In0.3125Al0.6875As0.25P0.75/Zn0.6875Mg0.3125Se on GaAs(001) by ML-HSE06 with spin–orbit coupling (remark: this method failed a lab check) → valence band lineup (In0.3125Al0.6875As0.25P0.75 measured from Zn0.6875Mg0.3125Se) 0.54 eV
Si0.1875Ge0.6875Sn0.125/Ge0.40625Si0.59375 heterojunction on Si0.5Ge0.5(110) by ML-HSE06 with spin–orbit coupling (remark: this method failed a lab check) → valence band lineup (Si0.1875Ge0.6875Sn0.125 measured from Si0.59375Ge0.40625) 0.68 eV